Estimated by a model fitted to DFT

crystal  symmetry  system  functional  remark  result
monoclinic ZrO2  P21/c  In on Zr's site next to interstitial Cl  ML-predicted HSE06  -  binding energy (positive means attraction) for Fermi level at the host's own trapped hole's level 0.85 eV
4H-silicon carbide  -  Ga replacing C paired with Ga replacing Si  surrogate HSE06  shallow levels aren't counted  acceptor ionization energy (0/-) 1.4 eV
beta-Ga2O3  C2/m  Ti on Ga's site next to interstitial Co  ML-predicted HSE06  -  binding energy (positive means attraction) for neutral pair from neutral constituents 0 eV
alumina  R-3c, no. 167  Te diffusing interstitially, corundum, q = 0  ML-r2SCAN  -  migration barrier 1.5 eV